Predictions of a model fitted to DFT

Sc3Ti on amorphous HfO2; ML-r²SCAN (remark: a learned potential made the glass); unrelaxed work of separation: 4.35 J/m^2
Y₂Ti₂O₇(110) grown on ZnSiO₃(100); ML-r2SCAN+rVV10 with HSE06 band edges; Ev(Y₂Ti₂O₇) - Ev(ZnSiO₃): 0.27 eV
InSbSe₃ (P2₁/m, #11); ML-r2SCAN+rVV10; effective hole mass: 0.59 m_e
single-layer GaS/ZrSiTe; ML-r2SCAN+rVV10; unrelaxed work of separation W_sep: 0.24 J/m^2
Mg₂ZnTe₃ (Cc, #9), (010) slab; ML-r²SCAN; r²SCAN ΔE_ads(N): 1.59 eV
melt-quenched amorphous arsenic-selenium (41 at.% As and 59 at.% Se); an ML model of a learned potential; mass density (ρ): 4.24 g/cc
CoZn5 (Cmmm); ML-r²SCAN; intrinsic resistivity at 300 K: 13.4 μΩ-cm
In₀.₃₁₂₅Al₀.₆₈₇₅As₀.₅P₀.₅/AlSb₀.₆₂₅As₀.₃₇₅ interface, (001) orientation, at the in-plane lattice constant of InP; ML-HSE06 + SOC (remark: this method failed a lab check); Ec(AlAs₀.₃₇₅Sb₀.₆₂₅) - Ec(In₀.₃₁₂₅Al₀.₆₈₇₅As₀.₅P₀.₅): 0.29 eV
melt-quenched amorphous Na-doped Al₂O₃ (23 cation % Na); ML-r2SCAN+rVV10 (remark: a learned potential made the glass); mass density (ρ): 2.81 g/cc
AgMnAuO₄ (Imma, #74); ML-HSE; estimated band gap Eg: 1.24 eV
Mn₃GaCoGe₃ (Aem2, #39); ML-r²SCAN; shear modulus: 67 GPa
single-layer SnS₂/ZrSiS; ML-r2SCAN+rVV10; unrelaxed work of separation W_sep: 0.24 J/m^2
HfCoIn₅ (P4/mmm, #123), neutral Co vacancy (V(Co)), Co-rich limit; ML-r²SCAN; defect formation energy: -0.03 eV
KSbS₂ (R-3m, #166), (10-14) slab; ML-r²SCAN; r²SCAN ΔE_ads(O): 1.55 eV
LaH₂–3C-SiC(110) interface; ML-r2SCAN with HSE06 band edges (remark: this method failed a lab check); electron injection barrier: 0.62 eV
LaY₇V₈O₃₂ (I-4, #82), Y vacancy (Vac(Y)); ML-r2SCAN with HSE06 band edges (remark: further charges may be stable); trap level Et − Ev (0/+): 1.10 eV
Co(0001)/PdCoO₂(01−12) stack; ML-r2SCAN+rVV10 (remark: this method failed a lab check); ideal work of separation: 2.58 J/m^2
ScAl₂F₉ (P-3m1, #164), (01-11) slab, from the bulk band edges; ML-HSE; E_vac − E_VBM: 12.06 eV
CuGeSi₂P₄ (I-42m, #121); ML-HSE06+D3 (remark: without LO-TO splitting); maximum zone-center phonon frequency (no LO-TO splitting): 493 cm^-1
solid solution of zinc in rhodium at a temperature of 400 K; ML-r²SCAN; free energy of grain boundary segregation: -0.25 eV
Li₈S₃N₁₆O₉ (P2/m, #10); ML-HSE; estimated band gap Eg: 4.55 eV
single-layer MoTe₂/Al(111); ML-r2SCAN+rVV10 with HSE06 band edges (remark: this method failed a lab check); electron injection barrier: 0.45 eV
PdGe–GaSb(100) interface; ML-r²SCAN; γ_int: 0.55 J/m^2
NaCu3S2 (I-42d), S migration by the interstitial mechanism, path: the easiest; ML-r2SCAN+rVV10 on a learned potential's paths; migration energy barrier: 0.53 eV